Wherever a method is named below, the value is a machine-learned estimate of what it would give, not a calculation or measurement. Some random noise has been added.

For the pair binding energy (neutral charge states, negative if unbound) for the first-neighbour pair formed by Fe at an interstitial site and the Te-on-O substitution in hexagonal La2O3, the estimated HSE06 value is 0.5 eV.
Our estimated HSE06 estimate of the complex binding energy (sum of the two neutral formation energies minus that of the neutral pair) for Si occupying one As site as a nearest neighbour of the C_As substitutional defect in BAs is 0.41 eV.
Property: pair binding energy (energy of the isolated neutral defects minus that of the neutral pair); system: the nearest-neighbour configuration of Bi at a site normally held by S and the Hf interstitial in zinc-blende ZnS; estimated HSE06 value: 3.21 eV.
Entry for a single Bi atom replacing O paired with the Nb interstitial at nearest-neighbour distance in HfSiO4: estimated HSE06 neutral-pair binding energy = 4.22 eV.
For the pair binding energy (neutral charge states, negative if unbound) of a complex of an extra Fe atom on the monolayer and substitutional Re on the Te site at nearest-neighbour separation in monolayer MoTe2, estimated HSE06 yields 1.47 eV.
Checked the estimated HSE06 binding energy (energy released when two neutral defects form a neutral pair) for a defect pair in La2O3 (P-3m1) with the Pd_i defect next to Au occupying one La site and got about 4.4 eV.
For the Cu-on-Sc substitution in the first coordination shell of La at a site normally held by Sc in bixbyite Sc2O3, estimated HSE06 gives the binding energy (drop in energy from two distant neutral defects to one neutral pair) as 0.70 eV.
We consider the Sb-on-P substitution in the first coordination shell of Cu substituting for Ga in GaP (F-43m), for which the estimated HSE06 association energy (energy released on pairing, with all species neutral) is 0.1 eV.
In the estimated HSE06 description of a complex of the Mo interstitial and the B interstitial at nearest-neighbour separation in wurtzite GaN, the neutral complex binding energy is 2.0 eV.
The complex binding energy (sum of the two neutral formation energies minus that of the neutral pair) obtained with estimated HSE06 for BeO (P63mc) containing a single H interstitial and an extra Ag atom between lattice sites as nearest neighbours is 1.1 eV.
The binding energy (drop in energy from two distant neutral defects to one neutral pair) obtained with estimated HSE06 for one H atom in place of a host O atom in the first coordination shell of the Te-on-O substitution in CeO2 (Fm-3m) is 0.4 eV.
In the estimated HSE06 description of Te occupying one O site next to the Mo-on-Hf substitution in HfO2 (P21/c), the defect binding energy (pair and separate parts all uncharged, positive means bound) is about 1.9 eV.
[estimated HSE06] The neutral binding energy (referenced to the two isolated neutral defects, positive if pairing is favoured) for the 1NN complex of a single Mo interstitial with one As atom in place of a host Si atom in zircon, ZrSiO4 is 1.21 eV.
At the estimated HSE06 level, the binding energy (neutral pair relative to its separate neutral parts, positive if bound) for one Ru atom in an interstitial position next to substitutional C on the S site in bulk 2H-MoS2 is 2.4 eV.
System: one C atom in an interstitial position and interstitial Ti side by side in rutile TiO2; functional: estimated HSE06; defect binding energy (pair and separate parts all uncharged, positive means bound): 0.10 eV.
According to estimated HSE06, the defect binding energy (pair and separate parts all uncharged, positive means bound) for a pair of adjacent defects in HfZrO4 (Pc) comprising substitutional Sr on the Zr site and N on the O sublattice equals 0.2 eV.
